Surrogate-model predictions for materials that may not exist:

## a-Si-Mg-Y-O-N (cation ratio Si:Mg:Y = 64:21:15, N/(N+O) = 0.36)
ML-HSE06 hybrid DFT results
remark: a learned potential made the glass
estimated gap with tail states: 4.43 eV

## a-Ge–As–Te (5 at.% Ge, 7 at.% As and 88 at.% Te)
ML-r²SCAN+D3 results
remark: a learned potential made the glass
estimated gap without tail states: 0.87 eV